Surrogate-model predictions

crystal	method	remark	work of separation [J/m²]
Fm-3m Li3Sb(110) covered by P42/mnm MgF2(110)	ML-estimated r2SCAN+rVV10	-	1.1
Cmc21 Al4CO4(110) covered by Pnnm RuP2(010)	ML-estimated r2SCAN+rVV10	-	1.07
Pnnm FeP2(010) covered by Pm-3m KTaO3(110)	ML-estimated r2SCAN+rVV10	-	0.88
Pmmn Cu3Al(001) covered by Pm-3m PrB6(111)	ML-estimated r2SCAN+rVV10	-	2.03
I4/mcm CuAl2(211) on P4/nmm TaMoN(001)	ML-estimated r2SCAN+rVV10	-	1.6
I4/mcm CoSn2(100) on I-42d AgInS2(110)	ML-estimated r2SCAN+rVV10	this method failed a lab check: work of separation	0.75
C2/m Ga2O3(100) covered by Cmce CoGe2(110)	ML-estimated r2SCAN+rVV10	this method failed a lab check: work of separation	0.85
P-3m1 ZrS2(0001) on F-43m BP(111)B	ML-estimated r2SCAN+rVV10	-	0.48
I-42d CdSnAs2(100) on C2/m Gd3BiO3(100)	ML-estimated r2SCAN+rVV10	-	0.78
P42/mnm MgSb2O6(100) covered by Fm-3m AgBr(100)	ML-estimated r2SCAN+rVV10	-	0.5
P63/mmc Ta2GaC(0001) on F-43m CdTe(100)	ML-estimated r2SCAN+rVV10	this method failed a lab check: work of separation	2.12
I4122 CdAs2(100) covered by P63/mmc LaSeF(0001)	ML-estimated r2SCAN+rVV10	-	0.47
R-3m Sr3P2O8(0001) covered by P-31m Ta2N(0001)	ML-estimated r2SCAN+rVV10	this method failed a lab check: work of separation	0.89
R-3c LaAlO3(01-12) covered by P-421c Pd4S(100)	ML-estimated r2SCAN+rVV10	this method failed a lab check: work of separation	1.84
Pca21 ZrO2(100) covered by R-3 MgPdF6(01-12)	ML-estimated r2SCAN+rVV10	-	1.21
I41/amd YSi2(103) covered by Cmcm CaAg(010)	ML-estimated r2SCAN+rVV10	-	1.41
P4/nmm BaZrN2(001) covered by P63/mmc Er(0001)	ML-estimated r2SCAN+rVV10	this method failed a lab check: work of separation	1.4
P63/mmc Hf3Al3C5(0001) on P63/mcm Hf5Al3N(10-10)	ML-estimated r2SCAN+rVV10	-	2.9
AgMg(110) on top of Ga2O3(010) (β-gallia type)	ML-estimated r2SCAN+rVV10	this method failed a lab check: a work of adhesion's change between two substrates	2.29
Ce(001) on Pd2Si(10−11) (Fe2P structure)	ML-estimated r2SCAN+rVV10	this method has passed no lab check, and failed one on pairs that react	3.14
I-42m Cu2ZnGeS4(110) covered by Pm-3m PdCu3(100)	ML-estimated r2SCAN+rVV10	this method failed a lab check: work of separation	1.33
F-43m ScAuSn(110) covered by Cmcm Hf3AlN(010)	ML-estimated r2SCAN+rVV10	this method failed a lab check: work of separation	3.45
Fm-3m Al(110) covered by P6/mmm NbAu2(11-20)	ML-estimated r2SCAN+rVV10	-	3
Pt(111) on top of ζ-Fe2N-type V2C(111)	ML-estimated r2SCAN+rVV10	this method has passed no lab check, and failed one on pairs that react	4.55
Pmmn Ag3Sn(001) on Im-3m V(110)	ML-estimated r2SCAN+rVV10	-	3.15
Fm-3m Al(100) covered by P4/mmm BaNb7O9(001)	ML-estimated r2SCAN+rVV10	-	1.15
P63/mmc Ti(10-10) covered by P-62m TaN(11-20)	ML-estimated r2SCAN+rVV10	-	5.4
P41212 Ti5Si4(100) covered by P-3m1 PdTe2(0001)	ML-estimated r2SCAN+rVV10	-	2.15
Pmmn Cu3Sn(100) covered by P63/mmc Ti2GaC(0001)	ML-estimated r2SCAN+rVV10	-	3.73
Im-3m W(111) on Fm-3m Co2MnSi(110)	ML-estimated r2SCAN+rVV10	-	4.41
Co(0001) on top of MnP-type PdSi(111)	ML-estimated r2SCAN+rVV10	this method has passed no lab check, and failed one on pairs that react	3.41
P63mc ZnO(10-10) on C2/c LiTa3O8(010)	ML-estimated r2SCAN+rVV10	-	1.92